Surrogate-model predictions

Compound; Case; Theory; Result
ferroelectric orthorhombic HfO2; iron-iron pair (Fe_{Hf}–Fe_{i}); ML-predicted HSE06; association energy (E_F at the CBM, energy released on pairing) 0.1 eV
3C-SiC; boron-sulfur pair (B_{C}–S_{C}); ML-HSE06; association energy (B_{C}⁻¹ + S_{C}⁺² → (B_{C}–S_{C})⁺¹, energy released on pairing) 0.95 eV